Within ML-r²SCAN, intermetallic EuMg3 [Fm-3m, #225] is found to have an intraband plasma frequency of 3.8 eV. ZrOsPO [P4/nmm] was studied in ML-r²SCAN, where its intraband plasma frequency equals 3.8 eV. Within ML-r²SCAN, Ti5Nb5CoSnSb4 [P-6] is found to have an intraband plasma frequency of 2.0 eV. Within ML-r²SCAN, SrTl2BSe4 [R-3m, #166] is found to have an intraband plasma frequency of 2.2 eV.